Values estimated by a neural network for materials that may not exist (not simulated directly).

Task: estimate the ML-r²SCAN+U result for CrF₁₄O₂Rh₂Sr₄ (Pca2₁).
Answer: average electron effective mass 19 mₑ